Properties predicted by machine learning (not calculations)

C₂H₂BF₃IN in P2₁/c, #14 was studied in ML-HSE, where its estimated min. direct gap (incl. SOC) equals 3.98 eV.
Ba5In4Te4S7 in Cm was studied in ML-HSE, where its estimated min. direct gap (incl. SOC) equals 2.27 eV.
Hf₂CaSi₃GeO₁₃ in R3, #146 was studied in ML-HSE, where its estimated min. direct gap (incl. SOC) equals 6.83 eV.
AcYK₂Se₄ in P2/m, #10 was studied in ML-HSE, where its estimated min. direct gap (incl. SOC) equals 2.84 eV.
NbPaNa₄Br₄O₅ in P-1, #2 was studied in ML-HSE, where its estimated min. direct gap (incl. SOC) equals 4.14 eV.
Ba7GaAuO11 in P-1 was studied in ML-HSE, where its estimated min. direct gap (incl. SOC) equals 3.30 eV.
Na₂SiAs₂Se₄S₂ in R-3, #148 was studied in ML-HSE, where its estimated min. direct gap (incl. SOC) equals 2.62 eV.
Within ML-GW (G0W0 from r2SCAN), Ra₂Ba₄Si₂GeO₁₂ in C2/c, #15 is found to have an estimated min. direct gap (incl. SOC) of 6.59 eV.
Na2LiAuTe2 in Ibam was studied in ML-r²SCAN, where its estimated min. direct gap (incl. SOC) equals 1.11 eV.
Within ML-r2SCAN+rVV10, Cs6Te4MoPt2 in P21/m is found to have an estimated min. direct gap (incl. SOC) of 0.84 eV.
Fr2NaScF6 in Fm-3m was studied in ML-HSE, where its estimated min. direct gap (incl. SOC) equals 8.68 eV.
Tl₂KCs₃H₆ in P-3m1, #164 was studied in ML-HSE, where its estimated min. direct gap (incl. SOC) equals 2.38 eV.